Crystal & Space group & Case & Theory & Remark & Result \\
\hline
calcium hydride iodide (001) (P4/nmm) covered by neodymium nitride (100) (Fm$\bar{3}$m) & - & - & ML-r2SCAN+rVV10 & this method failed a lab check & work of separation 0.30 J/m² \\
monoclinic Ca$_3$Ga$_4$Pt$_2$ & C2/c & (11$\bar{1}$) face & ML-RPBE & - & adsorption energy of O by RPBE -1.27 eV \\
cubic scandium dodecaboride & - & (210) face & ML-r2SCAN meta-GGA & - & surface energy 2.85 J/m² \\
tetragonal Zr$_2$Ti$_2$Rh & I4/mmm & Ti vacancy migration, path: the easiest & ML-r2SCAN on a learned potential's paths & - & migration barrier 0.65 eV \\
orthorhombic LaY$_2$N$_3$ & Cmc2$_1$ & (150) face & ML-r2SCAN meta-GGA & - & ionization potential 2.63 eV \\
non-crystalline As-Te-Sb (36 at.% Te and 26 at.% Sb, balance As) & - & - & ML-r2SCAN with HSE06's shift & a learned potential made the glass; this method failed a lab check & predicted Tauc gap 0.54 eV \\
SrMgAl3 & Ama2 & (010) surface & ML-r2SCAN meta-GGA & - & work function 3.52 eV \\
sodium tantalate (001) (orthorhombic perovskite type) with a silver (111) overlayer & - & - & ML-r2SCAN+rVV10 with HSE06 band edges & - & electron barrier 0.27 eV \\
CaTi2Ir3 & P4/mmm & - & ML-r2SCAN meta-GGA & - & bulk modulus 155 GPa \\
orthorhombic magnesium ferrite & Pnma & - & ML-r2SCAN+U & without LO-TO splitting & top optical phonon 708 cm⁻¹ \\
β-Al$_{0.25}$In$_{0.25}$Ga$_{1.5}$O$_3$–β-Ga$_{1.25}$Al$_{0.75}$O$_3$ heterointerface on a (010) β-In$_{0.25}$Ga$_{1.75}$O$_3$ substrate & - & - & an ML model of a dielectric-dependent hybrid+SOC & this method failed a lab check & electron barrier from the first layer into the second 0.70 eV \\
non-crystalline silicon boron zirconium aluminum oxide (B/(Si+B+Zr+Al) = 0.21, Zr/(Si+B+Zr+Al) = 0.16, Al/(Si+B+Zr+Al) = 0.15) & - & - & ML-r2SCAN+rVV10 & a learned potential made the glass & formation energy -3.00 eV/atom \\